Neither calculated nor measured, every value below is a machine-learned model's estimate of what the named method would find. Some random noise has been added.

Turning to Ru(0001) bonded to LaAlO3(10-10) (rhombohedral perovskite structure) with S impurities at 1.4e15 cm⁻² in between (remark: not checked against measurements), the ML-predicted r2SCAN work of separation after relaxation amounts to about 0.2 J/m².
Next is Nb-ended NbB2(0001) (aluminium diboride structure) coated with Be(0001), with B at a dose of 1.4e15 cm^-2 at the boundary (remark: this method has passed no lab check, and failed one on pairs that react), where ML-predicted r2SCAN+rVV10 puts the work of separation after relaxation at about 4.4 J/m².
In ML-predicted r2SCAN, the relaxed work of adhesion associated with Ag(111) bonded to Fe2P-type Pd2Si(10-11) with Cl at 7.0 atoms per nm² in between (remark: not checked against measurements) is 0.49 J/m².
For the relaxed work of adhesion of the interface between Al3Sc(111) and rock salt-type ZrC(001) containing 0.90 ML of F (remark: this method has passed no lab check, and failed one on pairs that react), ML-predicted r2SCAN+rVV10 yields about 1.5 J/m².
[ML-predicted r2SCAN+rVV10] The relaxed separation work for a film of CoAl(110) on Al-ended AlB2(0001) (aluminium diboride structure) with 1.2e15 C atoms per square centimetre at the interface (remark: this method has passed no lab check, and failed one on pairs that react) is 1.98 J/m².
The short answer is that the ML-predicted r2SCAN+rVV10 work of separation (relaxed separated slabs minus the joined interface, per unit area, with the impurity on its preferred side) for the Co(0001)/WSi2(001) (molybdenum disilicide structure) boundary decorated with F at an areal density of 8.1 nm^-2 (remark: this method has passed no lab check, and failed one on pairs that react) is 1.6 J/m2.
The short answer is that the ML-predicted r2SCAN+rVV10 relaxed separation work (lower of the values for leaving the impurity on the film or on the substrate) for AgMg(110) bonded to CuAl2-type W2B(101) with O at 0.88 monolayer coverage in between (remark: this method has passed no lab check, and failed one on pairs that react) is 2.8 J/m².
For an overlayer of Sb(0001) on Ta-ended ε-Fe2N-type Ta2N(0001) with 0.89 ML of B at the buried interface (remark: this method has passed no lab check, and failed one on pairs that react), ML-predicted r2SCAN+rVV10 gives the interfacial work of separation as about 1.9 J/m².
The ML-predicted r2SCAN+rVV10 prediction for the impurity-modified work of separation of Ga(010) on VN(110) (rock salt structure) with 5.9 atoms of Si per square nanometre trapped beneath the film (remark: this method has passed no lab check, and failed one on pairs that react) is 2.1 J/m2.
ML-predicted r2SCAN+rVV10 separation energy per unit area (after relaxation, impurity kept on the side that minimizes the energy) for the Au(111)/FeB-type TiSi(001) junction incorporating 8.5 Cr atoms per square nanometre (remark: this method has passed no lab check, and failed one on pairs that react): 3.78 J/m2.
For the Na(110)/Si-ended FeSi-type CoSi(111) boundary decorated with an amount of C equivalent to 1.70 ML (remark: this method has passed no lab check, and failed one on pairs that react), the relaxed work of adhesion expected from ML-predicted r2SCAN+rVV10 is 1.7 J/m2.
With ML-predicted r2SCAN, the relaxed work of separation for anti-anatase-type Mo2N(001) covered first with an amount of B equivalent to 1 ML and then with Cu(001) (remark: not checked against measurements) is about 3.0 J/m².
